Estimates, from a fitted model

Table. ML-estimated thermal conductivity [W/(m K)].
KZnBi intermetallic (P4/nmm, tetragonal) is 1.75
Co2O (cobalt oxide) is 18.6
Sr(NaO)2 is 6.5
EuCuSb0.75As0.25 is 2.53
SnBi4O8 (tin bismuth oxide) is 1.13
Cr2ZnP4Si is 5.9
Ag2SiS3 is 0.274
NbGe0.245N0.735 is 23.4